Learned estimates of DFT results for known or invented materials.

Within ML-r²SCAN shifted to the HSE06 gap, Na2IrO3 in Cmc21 is found to have a refractive index at long wavelengths of 2.18. Within ML-r²SCAN+rVV10 shifted to the HSE06 gap, CsKCoCl4 in P21/m is found to have a refractive index at long wavelengths of 1.64. CuGa2SnO6 in No. 1 was studied in ML-r²SCAN shifted to the HSE06 gap, where its refractive index at long wavelengths equals 1.97. Within ML-r²SCAN+rVV10 shifted to the HSE06 gap, Ga2SnBr6 in No. 146 is found to have a refractive index at long wavelengths of 2.07. Na2Ba6In2Nb2O17 in No. 194 was studied in ML-r²SCAN shifted to the HSE06 gap, where its refractive index at long wavelengths equals 1.94. Within ML-r²SCAN+rVV10 shifted to the HSE06 gap, Rb6AuH3Cl2 in No. 12 is found to have a refractive index at long wavelengths of 1.72. Within ML-r²SCAN+rVV10 shifted to the HSE06 gap, PdN2S2 in C2/m is found to have a refractive index at long wavelengths of 2.82. K4Bi2O5 in Cm was studied in ML-r²SCAN shifted to the HSE06 gap, where its refractive index at long wavelengths equals 1.85. Within ML-r²SCAN shifted to the HSE06 gap, Tl(HCO2)3 in No. 2 is found to have a refractive index at long wavelengths of 1.71. Within ML-r²SCAN+rVV10 shifted to the HSE06 gap, RbRu(NH3)6(BrO4)2Br2 in No. 148 is found to have a refractive index at long wavelengths of 1.68. Within ML-r²SCAN shifted to the HSE06 gap with spin–orbit coupling, bismuth oxychloride in No. 62 is found to have a refractive index at long wavelengths of 2.37. Within ML-r²SCAN+rVV10 shifted to the HSE06 gap, ScSiTe3 in No. 148 is found to have a refractive index at long wavelengths of 3.06. FeTa2S6 in No. 8 was studied in ML-r²SCAN+rVV10 shifted to the HSE06 gap, where its refractive index at long wavelengths equals 3.35. TaNb3(AsO4)6 in No. 146 was studied in ML-r²SCAN shifted to the HSE06 gap, where its refractive index at long wavelengths equals 1.86. Ge8H22F2O7 in P21 was studied in ML-r²SCAN+rVV10 shifted to the HSE06 gap, where its refractive index at long wavelengths equals 1.70. Within ML-r²SCAN shifted to the HSE06 gap, K2NaCa2H7 in No. 139 is found to have a refractive index at long wavelengths of 1.68. Within ML-r²SCAN shifted to the HSE06 gap, RbClO4 in I41/a is found to have a refractive index at long wavelengths of 1.535. Within ML-r²SCAN+rVV10 shifted to the HSE06 gap, CH3LaO7S in No. 14 is found to have a refractive index at long wavelengths of 1.65. Within ML-r²SCAN shifted to the HSE06 gap with spin–orbit coupling, Rb2CaI2Cl2 in No. 139 is found to have a refractive index at long wavelengths of 1.74. Ba2AuAs in No. 225 was studied in ML-r²SCAN+rVV10 shifted to the HSE06 gap, where its refractive index at long wavelengths equals 3.92. C6H12N5NaO5 in No. 2 was studied in ML-r²SCAN+rVV10 shifted to the HSE06 gap, where its refractive index at long wavelengths equals 1.70. Within ML-r²SCAN shifted to the HSE06 gap, LiYO2 in No. 141 is found to have a refractive index at long wavelengths of 1.84. Within ML-r²SCAN shifted to the HSE06 gap, LuMgF5 in No. 15 is found to have a refractive index at long wavelengths of 1.440. Within ML-r²SCAN shifted to the HSE06 gap, SrLaF6 in No. 2 is found to have a refractive index at long wavelengths of 1.70. K3OsF7 in P4/mbm was studied in ML-r²SCAN shifted to the HSE06 gap, where its refractive index at long wavelengths equals 1.508. C16H12CuSb4O4 in No. 15 was studied in ML-r²SCAN+rVV10 shifted to the HSE06 gap, where its refractive index at long wavelengths equals 2.03. Sr2ScF8 in No. 2 was studied in ML-r²SCAN shifted to the HSE06 gap, where its refractive index at long wavelengths equals 1.62. Within ML-r²SCAN+rVV10 shifted to the HSE06 gap, NaLi2RhCl8 in P-1 is found to have a refractive index at long wavelengths of 2.39. BaCaMgBe3Se6 in No. 14 was studied in ML-r²SCAN+rVV10 shifted to the HSE06 gap, where its refractive index at long wavelengths equals 2.35. C5H9ScN2O8 in No. 12 was studied in ML-r²SCAN+rVV10 shifted to the HSE06 gap, where its refractive index at long wavelengths equals 1.61. Within ML-r²SCAN shifted to the HSE06 gap, AgBiNi2F8 in No. 97 is found to have a refractive index at long wavelengths of 1.67. ZnNbF6 in P-1 was studied in ML-r²SCAN shifted to the HSE06 gap, where its refractive index at long wavelengths equals 1.537.